Rough figures, taken from calculations and perturbed at random

{"compound": "α-Al2O3", "system": "C_Al–C_Al complex", "method": "approximate DFT-HSE06", "remark": "C_Al–C_Al(-4) may not be converged", "transition level above valence band (-2/-4) [eV]": 5.5}
{"compound": "ferroelectric orthorhombic HfO2", "system": "Si_Hf–Va_O complex", "method": "approximate DFT-HSE06", "transition level above valence band (-3/-4) [eV]": 5.2}